Crystal	Method	Areal energy density of the interface [J/m2]
Pd2Ga contact to diamond(111)	ML-r2SCAN	4.1